Estimated by a model fitted to DFT

Formula & Method & Remark & Work of separation [J/m²] \\
\hline
Ag (001)/HfO$_{2}$ (110) (polar orthorhombic hafnia structure) interface & surrogate r2SCAN+rVV10 & this method failed a lab check: a work of adhesion's change between two substrates & 1.02 \\
C2/m TiO(201) on Fd-3m Ge(110) & surrogate r2SCAN+rVV10 & this method failed a lab check: work of separation & 2.07 \\
PdCoO$_{2}$ (0001) deposited on Ge$_{2}$Sb$_{2}$Te$_{5}$ (0001) & surrogate r2SCAN+rVV10 & this method failed a lab check: work of separation & 2.43 \\
P-3m1 ZrSe2(0001) on R-3m RbLuO2(10-14) & surrogate r2SCAN+rVV10 & - & 0.49 \\
PdSb$_{2}$ (110) deposited on Al (110) & surrogate r2SCAN+rVV10 & - & 1.88 \\
TiIr$_{3}$ (110) deposited on Ti (0001) & surrogate r2SCAN+rVV10 & - & 6.26 \\
Ti$_{2}$C (100) deposited on Cu$_{3}$Au (100) & surrogate r2SCAN+rVV10 & - & 3.23 \\
P4/nmm SrTiN2(001) on P4/nmm WO3(001) & surrogate r2SCAN+rVV10 & - & 0.95 \\
GaAs (110) deposited on InGaAs$_{2}$ (112) [zincblende (110)] & surrogate r2SCAN+rVV10 & - & 1.61 \\
P6/mmm SrPd5(10-10) on R-3m B13C2(01-15) & surrogate r2SCAN+rVV10 & - & 3.72 \\
LaNi$_{2}$ (111) deposited on Sc$_{3}$InN (100) & surrogate r2SCAN+rVV10 & - & 2.14 \\
NiS (02$\bar{2}$1) deposited on hexagonal NbN (10$\bar{1}$0) & surrogate r2SCAN+rVV10 & - & 0.87 \\
RuSe$_{2}$ (100) deposited on InN (11$\bar{2}$0) & surrogate r2SCAN+rVV10 & - & 2.06 \\
Ti$_{3}$SiC$_{2}$ (0001) deposited on Pt (100) & surrogate r2SCAN+rVV10 & - & 6.38 \\
Al$_{3}$Sc (111)/C-terminated Ti$_{3}$AlC (001) (antiperovskite structure) interface & surrogate r2SCAN+rVV10 & this method has passed no lab check, and failed one on pairs that react & 2.69 \\
Os (0001)/YSi (111) (CrB structure) interface & surrogate r2SCAN+rVV10 & this method has passed no lab check, and failed one on pairs that react & 3.68 \\
MoP (10$\bar{1}$1) deposited on MgAl$_{2}$C$_{2}$ (10$\bar{1}$1) & surrogate r2SCAN+rVV10 & this method failed a lab check: work of separation & 1.66 \\
ZrTe (10$\bar{1}$1) deposited on K$_{2}$SO$_{4}$ (100) & surrogate r2SCAN+rVV10 & this method failed a lab check: work of separation & 0.81 \\
Os (0001)/IrO$_{2}$ (110) (rutile structure) interface & surrogate r2SCAN+rVV10 & this method has passed no lab check, and failed one on pairs that react & 2.65 \\
Im-3m Mo(110) on P63/mmc InGaO3(0001) & surrogate r2SCAN+rVV10 & this method failed a lab check: work of separation & 2.41 \\
Pt (100) deposited on RbYS$_{2}$ (10$\bar{1}$4) & surrogate r2SCAN+rVV10 & this method failed a lab check: work of separation & 1.46 \\
P63/mmc BaAgSb(0001) on P-3m1 SnS2(0001) & surrogate r2SCAN+rVV10 & - & 0.71 \\
Mo$_{3}$B$_{2}$ (100) deposited on Mg (0001) & surrogate r2SCAN+rVV10 & - & 2.86 \\
Sn(100) on PbWO4(101) (scheelite structure) & surrogate r2SCAN+rVV10 & this method failed a lab check: a work of adhesion's change between two substrates & 0.37 \\